Note: every value here is a machine-learned estimate of the named method's result; none was calculated or measured. Some random noise has been added.

Surrogate r2SCAN | interstitial W at the interface that Ge(001) forms with LaSi2 (remark: an idealized interface) | segregation energy (final minus initial energy as the dopant leaves the semiconductor interior for the best interface site) | -2.59 eV
The predicted segregation energy per atom (most stable interface position minus a position inside the semiconductor) for the Zn_Si substitutional defect at the interface between Hf5Si3 and SiGe(110) (remark: an idealized interface), using surrogate r2SCAN, is -1.34 eV.
Next is the Li_i defect at the interface of Si(110) with an overlayer of Mg (remark: an idealized interface), where surrogate r2SCAN puts the segregation energy (minimum dopant energy over interface sites minus its energy within the semiconductor) at about -0.29 eV.
The surrogate r2SCAN functional places the dopant segregation energy (best interface site relative to the semiconductor interior, negative if the interface is preferred) for an interface between NbCo2Ga and Si(001) containing the Cu interstitial (remark: an idealized interface) at about -1.6 eV.
Result for Sb substituting for Si at the interface of Si(111) with an overlayer of V3Pd (relaxed from COD 1523039) (remark: an idealized interface), surrogate r2SCAN level, segregation energy (energy change on moving the dopant from inside the semiconductor to its most stable interface site): -0.99 eV.
Property: bulk-to-interface segregation energy; system: one S atom in place of a host Si atom sitting between the Er (hcp) film and the SiGe(001) surface (remark: an idealized interface); surrogate r2SCAN value: -5.57 eV.
What does surrogate r2SCAN give for the interface segregation energy (referenced to the dopant inside the semiconductor, negative if the best interface site attracts it) of substitutional As located at the Ge(110)/Be boundary (remark: an idealized interface)? -1.1 eV.
What does surrogate r2SCAN give for the dopant segregation energy of an interface between NiAs2 and Si(001) containing an extra Ti atom between lattice sites (remark: an idealized interface)? about -2.08 eV.
Next is one Pd atom in an interstitial position located at the Si(001)/amorphous Sc0.9Hf0.1O1.55 boundary (remark: an idealized interface; a learned potential made the glass), where surrogate r2SCAN puts the segregation energy (negative when the best interface site is more stable than a site inside the semiconductor) at -0.6 eV.
For the Ge-on-Si substitution in the interfacial region of ErSi/Si(110) (remark: an idealized interface), the dopant segregation energy (positive if the dopant prefers the semiconductor interior to every interface site) at the surrogate r2SCAN level of theory is 0.2 eV.
The surrogate r2SCAN prediction for the minimum segregation energy (interface minus semiconductor interior, at the most favourable site) of a single Ni interstitial at the boundary between Ge(110) and a film of Sr5Ge3 (relaxed from COD 8101451) (remark: an idealized interface) is about -1.3 eV.
When an interstitial Hf atom at the buried interface of IrGe-covered Si(111) (remark: an idealized interface) is treated with surrogate r2SCAN, the solute segregation energy (energy with the dopant at its preferred interface site less that with it in the semiconductor) is about -3.9 eV.
The surrogate r2SCAN result for the segregation energy (energy change on moving the dopant from inside the semiconductor to its most stable interface site) of In occupying one Ge site at the buried interface of Mo3Si-covered Ge(111) (remark: an idealized interface) is -0.9 eV.
Property: best-site segregation energy; system: a single Al interstitial placed at the Y2Au-on-SiGe(001) interface (remark: an idealized interface); surrogate r2SCAN value: -3.5 eV.
